According to ML-r2SCAN, Sc5ZnIr4 (P4/mmm, #123) has a plasma frequency ωp of 3.61 eV.
At the ML-r2SCAN level, the (102) surface of NbIrCo4Ge2 (I41/amd) shows a WF of 4.54 eV.
According to ML-r2SCAN, the neutral point defect Va_Mo in ZrMo7 (P4/mmm, #123) (molybdenum-rich environment) has a formation energy of 3.05 eV.
According to ML-HSE06 on a learned potential's paths, rubidium vacancy hopping in Rb2GdYS4 (P-3m1, #164) (ion charge: 2, path: the easiest) has an E_mig of 0.64 eV.